Rb₂LiAlP₂ in No. 113 by ML-HSE06 with spin–orbit coupling => average electron effective mass 0.4 m₀
ordered K₀.₅Rb₀.₅Mg in No. 25 by ML-PBEsol => ρ(300 K) 23 μΩ cm
Mg-Tschermak pyroxene (MgAl₂SiO₆) by ML-HSE06 => optical dielectric constant 2.7
Ta₆NbMo₅ in No. 65 by ML-r2SCAN => unscreened plasma frequency 6.8 eV
CaY₂C₂ in No. 164 by ML-evGW0 => estimated bandgap 1.1 eV
amorphous Y1O0.33N0.78 on 4H-SiC by ML-r2SCAN with hybrid band edges (remark: a learned potential made the glass; this method failed a lab check) => conduction band offset (insulator relative to the semiconductor) -0.8 eV
SrCdAs₂ in No. 62 by ML-r2SCAN+rVV10 => shear elastic modulus 31 GPa
TlNiRu3Se3 in Pmmm, (111) surface by ML-r2SCAN => ΔE_F* (r2SCAN) -0.4 eV
Cs4MgP2 in R-3m by ML-r2SCAN and r2SCAN+rVV10 => optical dielectric constant 4.9
non-crystalline Al₄₆.₅O₂₀.₉N₃₂.₆ by ML-r2SCAN (remark: a learned potential made the glass) => static relative permittivity 10
MgIrF6 in R-3 by ML-r2SCAN and HSE06 => ε(0) 4.7
RuGe in No. 198, Ni-on-Ge substitution by ML-r2SCAN with HSE06 band edges (remark: further charges may be stable) => trap level E_t − E_v (−/0) 0.2 eV
K(110) on AlF3(01−12) (rhombohedral trifluoride structure) by ML-r2SCAN+rVV10 with HSE06 band edges => φ_Bn 1.5 eV
GeSe (100)/CaGe₂O₅ (10-1) by ML-r2SCAN+rVV10 with HSE06 band edges => valence-band edge of the film above that of the substrate 2.9 eV
non-crystalline Ta₁₅.₄Si₁₄.₂Ti₁.₂O₆₉.₂ by an ML model of a learned potential => ρ 4.6 g/cm³
Y₅ScSi₂Te₇ in No. 12 by ML-r2SCAN => unscreened plasma frequency 1.6 eV